formula & theory & remark & Φ_Bn [eV] \\
\hline
β′-NbRu(111) on top of rhombohedral CsICl2(01-12) & ML-r2SCAN+rVV10 with HSE06 band edges & this method failed a lab check & 1.90 \\
cubic TiRu(100) on top of tetragonal ZnSiAs2(110) & ML-r2SCAN+rVV10 with HSE06 band edges & this method failed a lab check & 1.08 \\
fcc Au(100) on top of perovskite LaRhO3(100) & ML-r2SCAN+rVV10 with HSE06 band edges & this method failed a lab check & 1.10 \\
tetragonal HfSiS(001) on top of tetragonal AlInAs2(112) [zincblende (110)] & ML-r2SCAN+rVV10 with HSE06 band edges & this method failed a lab check & 0.80 \\